Machine-learning estimates, not calculations

zinc-blende cadmium telluride, interstitial La diffusion, triply positive
functional: ML-DFT-r2SCAN
migration barrier: 1.1 eV

β-gallium(III) oxide, interstitial B diffusion, singly negative
functional: estimated DFT-HSE06
migration barrier: 1.66 eV

AlN [P63mc], Hf migration by the interstitial mechanism, wurtzite, charge +4
functional: surrogate DFT-HSE06
migration barrier: 2.01 eV

fluorite-type calcium fluoride, interstitial Hf diffusion, net charge +4
functional: estimated DFT-r2SCAN
migration barrier: 2.91 eV

tetragonal zirconium dioxide, interstitial Sn diffusion, net charge +4
functional: ML-estimated DFT-r2SCAN
migration barrier: 2.63 eV

rutile titania, diffusion of the Be_Ti-Va_Ti complex, net charge -6
functional: ML-predicted DFT-r2SCAN
migration barrier: 1.48 eV

polar orthorhombic hafnia, interstitial vanadium diffusion, triply positive
functional: ML-predicted DFT-HSE06
migration barrier: 2.66 eV

garnet Y3Al5O12, interstitial Ru diffusion, singly positive
functional: ML-predicted DFT-r2SCAN
migration barrier: 0.92 eV

zinc-blende aluminum arsenide, interstitial Zn diffusion, doubly positive
functional: ML-DFT-HSE06
migration barrier: 0.59 eV

ZnSe [F-43m], Pt migration by the interstitial mechanism, zinc-blende, charge +2
functional: ML-estimated DFT-r2SCAN
migration barrier: 0.77 eV

cuprite copper(I) oxide, interstitial Ta diffusion, singly positive
functional: ML-estimated DFT-r2SCAN
migration barrier: 0.87 eV

4H-silicon carbide, interstitial La diffusion, singly positive
functional: ML-estimated DFT-HSE06
migration barrier: 2.38 eV

rutile germania, interstitial Mo diffusion, doubly positive
functional: ML-predicted DFT-r2SCAN
migration barrier: 1.55 eV

zinc-blende ZnTe, diffusion of the Sc_Zn-Va_Zn complex, singly negative
functional: ML-estimated DFT-r2SCAN
migration barrier: 1.32 eV

bcc niobium metal, vacancy-mediated vanadium diffusion on the Nb sublattice
functional: ML-predicted DFT-r2SCAN
migration barrier: 1.07 eV

orthorhombic nickel monosilicide, diffusion of the Al_Si-Va_Si complex
functional: ML-DFT-r2SCAN
migration barrier: 1.7 eV